Estimates for ideal, clean interfaces

Pnma IrGe(011) on P-6m2 LiPd(0001) / surrogate r2SCAN+rVV10 / work of separation 2.55 J/m²
TiTe2(0001) (P-3m1) on top of Ni3Sn4(100) (C2/m) / surrogate r2SCAN+rVV10 / work of separation 1.18 J/m²
P6/mmm ScB2(11-20) on I4/mmm SrO2(001) / surrogate r2SCAN+rVV10 (remark: this method failed a lab check: work of separation) / work of separation 5.37 J/m²
ZrIr3(100) (Pm-3m) on top of Nb3Si2(100) (P4/mbm) / surrogate r2SCAN+rVV10 / work of separation 5.29 J/m²
NbN(10-10) (P-6m2) on top of SrMg(100) (Pm-3m) / surrogate r2SCAN+rVV10 / work of separation 2.12 J/m²
Pt3Sn(111) on Li2SiO3(100) (lithium metasilicate structure) / surrogate r2SCAN+rVV10 (remark: this method failed a lab check: a work of adhesion's change between two substrates) / work of separation 0.58 J/m²
RuAl(110) on RuB2(110) (ruthenium diboride structure) / surrogate r2SCAN+rVV10 (remark: this method has passed no lab check, and failed one on pairs that react) / work of separation 4.26 J/m²
RbTbSe2(0001) (R-3m) on top of InSe(0001) (P63/mmc) / surrogate r2SCAN+rVV10 / work of separation 0.24 J/m²
YPd3(110) (Pm-3m) on top of Hf5Ge3(10-10) (P63/mcm) / surrogate r2SCAN+rVV10 / work of separation 4.26 J/m²
Re(10-10) (P63/mmc) on top of GaN(100) (F-43m) / surrogate r2SCAN+rVV10 (remark: this method failed a lab check: work of separation) / work of separation 4.96 J/m²
Cu6Sn5(001) (C2/c) on top of NaN3(01-12) (R-3m) / surrogate r2SCAN+rVV10 (remark: this method failed a lab check: work of separation) / work of separation 0.53 J/m²
CoSn(10-10) (P6/mmm) on top of TlInSe2(110) (I4/mcm) / surrogate r2SCAN+rVV10 (remark: this method failed a lab check: work of separation) / work of separation 1.4 J/m²
Pnma Cr3C2(001) on Pnnm RuSb2(010) / surrogate r2SCAN+rVV10 (remark: this method failed a lab check: work of separation) / work of separation 2.45 J/m²
Pnma Ru2Si(010) on P42/mnm TaO2(100) / surrogate r2SCAN+rVV10 / work of separation 1.74 J/m²
P6/mmm VB2(10-11) on Fdd2 PdF4(110) / surrogate r2SCAN+rVV10 (remark: this method failed a lab check: work of separation) / work of separation 3.62 J/m²
YN(100) (Fm-3m) on top of BAs(110) (F-43m) / surrogate r2SCAN+rVV10 / work of separation 0.7 J/m²
Pt3Si(11-1) (C2/m) on top of Mo2N(101) (I41/amd) / surrogate r2SCAN+rVV10 / work of separation 4.92 J/m²
Fm-3m Cu(111) on Pm-3m HfRu(100) / surrogate r2SCAN+rVV10 / work of separation 3.79 J/m²
YPt3(100) (Pm-3m) on top of AgCuS(110) (Cmcm) / surrogate r2SCAN+rVV10 (remark: this method failed a lab check: work of separation) / work of separation 2.24 J/m²
CuAl(10-1) (C2/m) on top of Sr2Ge(001) (Pnma) / surrogate r2SCAN+rVV10 (remark: this method failed a lab check: work of separation) / work of separation 1.68 J/m²
Cu6Sn5(001) (C2/c) on top of Gd3GaO6(110) (Cmc21) / surrogate r2SCAN+rVV10 (remark: this method failed a lab check: work of separation) / work of separation 0.94 J/m²
YGe(111) (Cmcm) on top of Re(0001) (P63/mmc) / surrogate r2SCAN+rVV10 / work of separation 3.12 J/m²
BaSnO3(100) (Pm-3m) on top of InOF(101) (Fddd) / surrogate r2SCAN+rVV10 / work of separation 1.17 J/m²
ScB12(110) (Fm-3m) on top of YIr2(110) (Fd-3m) / surrogate r2SCAN+rVV10 / work of separation 4.93 J/m²
CaHI(001) (P4/nmm) on top of SrF2(110) (Fm-3m) / surrogate r2SCAN+rVV10 / work of separation 0.22 J/m²
Fm-3m ZrC(100) on Pm-3m ScPt3(111) / surrogate r2SCAN+rVV10 / work of separation 2.75 J/m²
YAg(111) (Pm-3m) on top of PdCoO2(01-12) (R-3m) / surrogate r2SCAN+rVV10 / work of separation 3.01 J/m²
NiSb2(010) (Pnnm) on top of Ta5B6(010) (Cmmm) / surrogate r2SCAN+rVV10 / work of separation 2.35 J/m²
LiTl(100) (Pm-3m) on top of TiO2(101) (I41/amd) / surrogate r2SCAN+rVV10 (remark: this method failed a lab check: work of separation) / work of separation 1.62 J/m²
P213 CoSi(100) on Fm-3m GeTe(100) / surrogate r2SCAN+rVV10 (remark: this method failed a lab check: work of separation) / work of separation 1.73 J/m²
TiGe2(010) (Fddd) on top of Ir(111) (Fm-3m) / surrogate r2SCAN+rVV10 / work of separation 3.81 J/m²
Rh(001) on Pt-ended PtCoO2(0001) (delafossite structure) / surrogate r2SCAN+rVV10 (remark: this method has passed no lab check, and failed one on pairs that react) / work of separation 5.55 J/m²